Machine-learning estimates, not calculations

At the surrogate r2SCAN meta-GGA level, interstitial Ga diffusion in diamond-cubic carbon (net charge 0) shows a migration barrier of 3.51 eV.